Q: What does an ML model of a dielectric-dependent hybrid with spin–orbit coupling give for the interface of BaZrO3 with Ba0.5Pb0.5Zr0.5Ge0.5O3 on K0.5Ag0.5TaO3(001) (remark: this method failed a lab check)?
A: The conduction band lineup (Ba0.5Pb0.5Zr0.5Ge0.5O3 measured from BaZrO3) is 0.05 eV.

Q: What does ML-r²SCAN give for the (11-20) surface of Zr2Ru3Bi2 (R3m)?
A: The specific surface energy is 1.55 J/m^2.

Q: What does ML-r²SCAN give for a Ca contact on Ga2AsP(110)?
A: The energy per unit interface area is -2.83 J/m^2.

Task: estimate the ML-r2SCAN+rVV10 result for the orthorhombic ZrTe5(010)/monoclinic V2O5(001) interface (remark: this method failed a lab check).
Answer: work of separation W_sep 0.34 J/m^2

Task: estimate the ML-r2SCAN with HSE06's shift result for a-Ti12.7Al12Si10.6O64.7 (remark: a learned potential made the glass; this method failed a lab check).
Answer: predicted Tauc optical gap 4.40 eV

Q: What does ML-r²SCAN give for the (010) surface of YSi (Pnma)?
A: The WF is 3.07 eV.

Q: What does ML-r2SCAN with HSE06 band edges give for VRh on InAlAs2(110) (remark: this method failed a lab check)?
A: The electron Schottky barrier is 0.52 eV.

Q: What does ML-GGA-PBEsol give for the Sn2AuAg2(03-1) surface (P-1)?
A: The WF is 4.39 eV.

Q: What does ML-r²SCAN give for the Li4RbCsAs2(310) surface (Cc)?
A: The specific surface energy is 0.37 J/m^2.

Q: What does ML-r2SCAN+rVV10 with HSE06 band edges give for the Td-MoTe2–1L-PdS2 interface (remark: this method failed a lab check)?
A: The electron Schottky barrier is 0.85 eV.

Task: estimate the ML model of a dielectric-dependent hybrid with spin–orbit coupling result for the interface of β-Al0.75In0.25GaO3 with β-AlGaO3 on β-AlIn0.25Ga0.75O3(001) (remark: this method failed a lab check).
Answer: conduction band lineup (β-AlGaO3 measured from β-Al0.75In0.25GaO3) 0.49 eV

Task: estimate the ML-r2SCAN+rVV10 with HSE06 band edges result for cubic RbBr(100) deposited on cubic AgCl(100).
Answer: valence band lineup (RbBr measured from AgCl) -1.28 eV